We used a machine-learned model to estimate what the named method would give for every value below; these are not calculations or measurements. Some random noise has been added.

Here the bulk-to-interface transfer energy (dopant energy at the best interface site minus that in the semiconductor) for sulfur on a host lattice site at the interface of Sc on Ge(110) (remark: an idealized interface) is given by ML-estimated r2SCAN as about -3.56 eV.
Turning to Ni(001) on PtCoO₂(011̄2) (delafossite structure) with hydrogen at a dose of 5.1e14 cm^-2 where the two meet (remark: not checked against measurements), the ML-estimated r2SCAN relaxed work of separation amounts to about 2.3 J m-2.
Note on a film of Pd(111) on OsO₂(110) (rutile structure) with 1.0e15 hydrogen atoms per square centimetre at the interface (remark: not checked against measurements): work of separation (relaxed separated slabs minus the joined interface, per unit area, with the impurity on its preferred side) with ML-estimated r2SCAN is 0.86 J m-2.
With ML-estimated HSE06, the cluster binding energy (isolated neutral vacancy and dopants minus the neutral cluster) for a vacancy decorated with two Se and two Te on adjacent substitutional sites in diamond cubic silicon is about 11.0 eV.
In the ML-estimated r2SCAN+rVV10 description of the Ta(110)/YF₃(111) (β-YF3 structure) junction incorporating an amount of hydrogen equivalent to 0.88 ML (remark: this method failed a lab check: a work of adhesion's change between two substrates), the relaxed work of separation (cost per unit area of detaching the film, with the impurity on the more favourable face) is 0.50 J m-2.
As for a layer of Cd(0001) on a substrate of HfO₂(001) (baddeleyite structure) with 0.45 ML of hydrogen sandwiched between them (remark: not checked against measurements), the separation energy per unit area (after relaxation, impurity kept on the side that minimizes the energy) with ML-estimated r2SCAN comes out at 0.1 J m-2.
In ML-estimated HSE06, the complex binding energy (neutral pair from neutral constituents, > 0 is attractive) associated with vanadium on Si's site next to interstitial N in diamond cubic Si (Fd-3m) is 2.70 eV.
For a film of Cd(0001) on B-terminated Ta₂B(001) (CuAl2 structure) with fluorine at a coverage of 0.15 ML at the interface (remark: not checked against measurements), the ML-estimated r2SCAN interfacial work of separation (both surfaces relaxed, impurity retained by the one that binds it more strongly) is 1.0 J m-2.
Q: What is the ML-estimated HSE06 binding energy E_b for neutral pair from neutral constituents (energy cost of separating the pair) for As replacing Zn paired with a vacant In site (As_Zn–Va_In) in IGZO (P2/m, atomically ordered alloy)? A: 5.1 eV.
The ML-estimated HSE06 E_bind (positive = bound) for neutral defects for the (Vac_{F} + Pd_{i}) complex in fluorite CaF2 is 2.25 eV.
Entry for an overlayer of Cu(001) on Mo₂N(001) (anti-anatase structure) with nitrogen at 0.46 monolayer coverage at the buried interface (remark: this method has passed no lab check, and failed one on pairs that react): ML-estimated r2SCAN+rVV10 relaxed work of adhesion = 1.5 J m-2.
With exchange and correlation described by ML-estimated HSE06, the binding energy (positive if they attract) (between neutral defects) for interstitial Ag next to interstitial Ni in diamond cubic Si (Fd-3m) is about 1.1 eV.
Modelling the NiAl(110)/LaAlO₃(101̄0) (rhombohedral perovskite structure) interface after the addition of 1.3e15 chlorine atoms per square centimetre (remark: not checked against measurements) with ML-estimated r2SCAN, one finds that the work of adhesion (energy per area to part the interface into relaxed surfaces, leaving the impurity where the energy is lower) is 0.02 J m-2.
